Approximate values from a learned model for real and hypothetical materials:

formula  symmetry  system  method  remark  result
LiFeO₂  I4̄2d  temperature: 300  ML-r2SCAN  -  direction-averaged phonon thermal conductivity of the isotopically pure crystal at 300 K from the Boltzmann transport equation with r2SCAN 23.7 W m⁻¹ K⁻¹
Mg0.1875Zn0.8125O/Mg0.25Zn0.75O on GaN(0001)  -  -  ML-HSE06 + SOC  this method failed a lab check  valence band discontinuity ΔE_v (positive if higher in Mg₀.₁₈₇₅Zn₀.₈₁₂₅O) 0.07 eV
TaMn₃Cu₁₂  Im3̄m  -  ML-r2SCAN  -  bulk modulus B 143 GPa
ZrY₂C₃  Immm  -  ML-r2SCAN  -  estimated band-gap energy 0.00 eV